About these data: all values are estimated by a machine-learned model of the named method and are neither calculated nor measured. Some random noise has been added.

The E_bind (neutral defects, positive if bound) obtained with ML-HSE for an interstitial Zr atom neighboring Re on a lattice site (Zr_i–Re_Si) in diamond cubic elemental silicon is 2.1 eV.
Here the complex binding energy (neutral pair from neutral constituents, isolated defects minus complex) for the silver-lithium pair (Ag_i–Li_i) in diamond cubic silicon (Fd-3m) is given by ML-HSE as 0.7 eV.
Our ML-HSE estimate of the E$_{bind}$ for neutral defects (energy cost of separating the pair) for the $\mathrm{N_{Si}}$–$\mathrm{Mg_{Si}}$ pair in silicon-I is 3.6 eV.
System: the Se_Si-Hf_i complex in Si; functional: ML-HSE; E_bind (positive = bound) for neutral defects: 0.9 eV.
When substitutional P paired with substitutional vanadium in diamond cubic Si (Fd-3m) is treated with ML-HSE, the binding energy Eb (energy cost of separating the pair) for neutral defects is 1.5 eV.
Going by ML-HSE, the E_bind for neutral defects (> 0 is attractive) for Ca on Ge's site next to Ca on Ge's site in diamond-cubic Ge (Fd-3m) should be 2.6 eV.
Evaluating the stepwise interstitial binding energy for an extra Zr atom between lattice sites bound to the vacancy-centred PV cluster in Ge (germanium) (remark: all defects neutral) with ML-HSE gives about 3.2 eV.
At the ML-HSE level, the incremental interstitial binding energy for vanadium at an interstitial site trapped by a monovacancy with four Se substituted in its first shell in silicon-I (remark: all defects neutral) is about 0.34 eV.
Our ML-HSE estimate of the binding energy of the complex for neutral pair from neutral constituents (energy released on pairing) for a vanadium interstitial complexed with substitutional Au in diamond-cubic germanium is about 2.0 eV.
Question: For a monovacancy with one Te and two N substituted in its first shell in diamond cubic Si (Fd-3m), what is the total binding energy (energy released on assembling the neutral cluster from isolated neutral defects) in ML-HSE? Answer: about 8.4 eV.
Within ML-HSE, the capture energy (drop in energy on adding one neutral interstitial to the neutral cluster) for the defect in diamond-cubic Ge (Fd-3m) made by adding Ta at an interstitial site to a monovacancy with four Zn substituted in its first shell comes to 2.8 eV.
For reference, the ML-HSE interstitial trapping energy for an extra S atom between lattice sites held at the C3V cluster in Ge (germanium) (remark: all defects neutral) is about 3.48 eV.
The ML-HSE number for the overall cluster binding energy (all species neutral, positive when more stable than the fully separated parts) of a monovacancy with three N and one Zn substituted in its first shell in diamond cubic Si (Fd-3m, cubic) is 8.98 eV.
For the platinum–gold complex (PtSi–AuGe) in zinc-blende Si₀.₅Ge₀.₅ (F-43m, no. 216, ordered alloy), ML-HSE gives the binding energy (positive if they attract) (between neutral defects) as 0.6 eV.
